Machine-learning estimates, not calculations

At the ML-predicted r2SCAN+rVV10 level, a Cmcm Ta$_{3}$N$_{5}$(001)/Fd$\bar{3}$m ZnGa$_{2}$O$_{4}$(111) junction shows a work of interfacial separation of 2.7 J/m².
At the ML-predicted r2SCAN+rVV10 level, TiN(001) on RuO2(101) (rutile structure) (remark: this method has passed no lab check, and failed one on pairs that react) shows a work of separation (WoS) of 2.5 J/m².
At the ML-predicted r2SCAN+rVV10 level, Pn-3m Cu2O(110) on I41/amd ScVO4(100) shows a work of interfacial separation of 1 J/m².
According to ML-predicted r2SCAN+rVV10, a R$\bar{3}$m RbSmSe$_{2}$(0001)/R$\bar{3}$m Sr$_{3}$V$_{2}$O$_{8}$(01$\bar{1}$2) junction has a work of interfacial separation of 0.4 J/m².
At the ML-predicted r2SCAN+rVV10 level, a Fm$\bar{3}$m Cu(111)/R$\bar{3}$m NaHoS$_{2}$(0001) junction (remark: this method failed a lab check: work of separation) shows a work of interfacial separation of 0.4 J/m².
At the ML-predicted r2SCAN+rVV10 level, a Cmce Bi$_{2}$TeO$_{6}$(010)/P4/nmm TmOI(001) junction shows a work of interfacial separation of 0.4 J/m².
According to ML-predicted r2SCAN+rVV10, Pd(111) in contact with matlockite-structured BiOCl(001) (remark: this method failed a lab check: a work of adhesion's change between two substrates) has a work of separation (WoS) of 0.6 J/m².
At the ML-predicted r2SCAN+rVV10 level, an Im$\bar{3}$m Nb(100)/Fm$\bar{3}$m ScS(100) junction shows a work of interfacial separation of 2.2 J/m².
At the ML-predicted r2SCAN+rVV10 level, a Pmn2$_{1}$ Ag$_{3}$PS$_{4}$(100)/Pm$\bar{3}$m CsPbF$_{3}$(100) junction shows a work of interfacial separation of 0.5 J/m².
According to ML-predicted r2SCAN+rVV10, a P$\bar{6}$m2 NbN(10$\bar{1}$0)/F$\bar{4}$3m TiPtGe(100) junction (remark: this method failed a lab check: work of separation) has a work of interfacial separation of 2.3 J/m².
According to ML-predicted r2SCAN+rVV10, P6422 TaSi2(0001) on Fm-3m K2Te(111) (remark: this method failed a lab check: work of separation) has a work of interfacial separation of 0.5 J/m².
According to ML-predicted r2SCAN+rVV10, a P2$_{1}$/m Pt$_{6}$Si$_{5}$(001)/Pm$\bar{3}$n Nb$_{3}$Ge(111) junction has a work of interfacial separation of 4.3 J/m².
According to ML-predicted r2SCAN+rVV10, an I4/mmm Pt$_{2}$Si(112)/R$\bar{3}$m KDyS$_{2}$(10$\bar{1}$4) junction (remark: this method failed a lab check: work of separation) has a work of interfacial separation of 1.1 J/m².
According to ML-predicted r2SCAN+rVV10, a C2/m TaAs$_{2}$(20$\bar{1}$)/R$\bar{3}$m SrCeN$_{2}$(10$\bar{1}$4) junction (remark: this method failed a lab check: work of separation) has a work of interfacial separation of 1.4 J/m².
At the ML-predicted r2SCAN+rVV10 level, Im-3m V(100) on P21/c ZrO2(110) (remark: this method failed a lab check: work of separation) shows a work of interfacial separation of 2.2 J/m².
According to ML-predicted r2SCAN+rVV10, a P2$_{1}$3 FeSi(100)/P$\bar{3}$m1 ZrS$_{2}$(0001) junction has a work of interfacial separation of 1.1 J/m².